Compound & Symmetry & Case & Method & Remark & Result \\
\hline
ordered Zn$_{0.5}$Hg$_{0.5}$Te & Pmn2$_{1}$ & - & ML-r²SCAN+rVV10 & without LO-TO splitting & ω$_{max}$(Γ) 178 1/cm \\
Y$_{2}$MgGeO$_{6}$ & R-3 & neutral yttrium vacancy defect (Vac$_{Y}$), in the yttrium-rich limit & ML-DFT-r2SCAN & - & formation energy 13.34 eV \\
ScTaAlZnAu$_{4}$ & Cmmm & - & ML-DFT-r2SCAN & - & predicted E$_{gap}$ 0.00 eV \\
BL NaW$_{2}$O$_{2}$Br$_{6}$ & - & - & ML-r²SCAN+rVV10 & this method failed a lab check & work of separation W$_{sep}$ 0.242 J/m² \\
ordered CsNa$_{0.5}$K$_{0.5}$F$_{3}$ & Fm-3m & - & ML-DFT-r2SCAN & - & hole effective mass 10.5 m_0 \\
Y$_{7}$Fe$_{8}$O$_{24}$ & P2 & - & ML-DFT-r2SCAN & - & ΔE$_{f}$ -2.65 eV per atom \\
Ba$_{5}$Re$_{3}$O$_{15}$I & P6$_{3}$cm & - & ML-DFT-HSE06 & - & predicted E$_{gap}$ 3.35 eV \\
amorphous SiO2/HfO2 with an oxide layer of 75% Pm and 25% Sr & - & - & ML-DFT-r2SCAN & a learned potential made the glass; this method failed a lab check; the HfO2 is largely crystalline & ΔV$_{T}$ -0.748 V \\
K0.5Ag0.5NbO3/LaScO3 on K0.5Ag0.5NbO3(001) & - & - & an ML model of a dielectric-dependent hybrid + spin-orbit coupling & this method failed a lab check & hole barrier from K$_{0.5}$Ag$_{0.5}$NbO$_{3}$ into LaScO$_{3}$ 0.34 eV \\
Ca$_{2}$Si & Pnma & hydrogen in an interstitial position (H$_{i}$), optimal growth conditions for forming the defect & ML-r²SCAN with HSE06 band edges & further charges may be stable & formation energy ΔE$_{f}$ with the Fermi level at the center of the bandgap 0.63 eV \\
Ti$_{2}$NiRhTe$_{2}$ & R3m & - & ML-r²SCAN+rVV10 & - & B$_{0}$ 131 GPa \\
Ti$_{3}$In$_{4}$Ag$_{3}$Au$_{6}$ & P6$_{3}$/mmc & - & ML-DFT-r2SCAN & - & bare plasma frequency ω$_{pl}$ 2.57 eV \\
CrSnF$_{7}$ & P4/mbm & - & ML-r²SCAN+U & - & effective mass of electrons 1.45 m_0 \\
Ca$_{2}$CoPdN & P4/mmm & - & ML-DFT-r2SCAN & - & ΔE$_{f}$ -0.65 eV per atom \\
VB (111) (CrB structure)/Co (0001) interface & - & - & ML-r²SCAN+rVV10 & this method failed a lab check & W$_{sep}$ 4.75 J/m² \\
Sc$_{3}$MgSn$_{2}$(310) surface & C2/m & - & ML-DFT-r2SCAN & - & electron work function 3.88 eV \\
Y$_{2}$(SeO$_{3}$)$_{3}$ & P2$_{1}$/m & - & ML-DFT-r2SCAN & - & B$_{0}$ 44.9 GPa \\
ScZn/β-Ga$_{2}$O$_{3}$ (001) Schottky contact & - & - & ML-DFT-r2SCAN & - & areal energy density of the interface -3.82 J/m² \\
Ba2Y8Fe13 & P-3m1 & - & ML-DFT-r2SCAN & - & B$_{0}$ 43.7 GPa \\
YSrSb$_{2}$As$_{2}$ & Pm & - & ML-r²SCAN+rVV10 & - & shear modulus μ 32.8 GPa \\
Sc$_{3}$V$_{2}$B$_{12}$Mo & P3m1 & - & ML-DFT-r2SCAN & - & bare plasma frequency ω$_{pl}$ 3.19 eV \\
AsHgTeI & P3m1 & - & ML-r²SCAN+rVV10 & - & effective mass of electrons 0.255 m_0 \\
VCr$_{4}$Ga & C2/m & - & ML-DFT-HSE06 & - & predicted E$_{gap}$ 0.00 eV \\
Ti$_{5}$Rh$_{4}$Pt & P4/mmm & - & ML-DFT-r2SCAN & - & ΔE$_{f}$ -0.81 eV per atom \\